Machine-learning estimates, not calculations

- C in Fd-3m, interstitial antimony diffusion, diamond-cubic, charge +3: ML-estimated r2SCAN diffusion barrier 6 eV
- monoclinic HfO2, interstitial vanadium diffusion, q = +2: surrogate DFT-HSE06 migration barrier 2.91 eV
- SiC in F-43m, substitutional Cr on the Si sublattice diffusing with a Si vacancy [+3], 3C: ML-HSE06 energy barrier for diffusion (excluding formation) 6.19 eV
- SiO2 in P3221, Hf migration by the interstitial mechanism, α-quartz, charge 0: estimated r2SCAN migration barrier 1.37 eV
- ZnTe in F-43m, Mo migration by the vacancy mechanism, zinc-blende, on Zn's site, paired with a vacancy of Zn, charge -2: estimated r2SCAN rate-limiting migration barrier 1.47 eV
- WSe2 in P63/mmc, B_int, q = +1, bulk 2H: estimated HSE06 rate-limiting migration barrier 1.16 eV
- rock-salt MgO, O-site Cl with an adjacent O vacancy carrying total charge +1: ML-r2SCAN migration barrier 4.62 eV
- Ge in Fd-3m, migration of interstitial oxygen, diamond-cubic, charge -2: ML-predicted HSE06 migration barrier 1.37 eV